Machine-learning estimates, not calculations

Task: estimate the ML-r²SCAN+rVV10 result for ThNi2(0001) (P6/mmm)/Ag(110) (Fm-3m).
Answer: work of separation 2.57 J/m²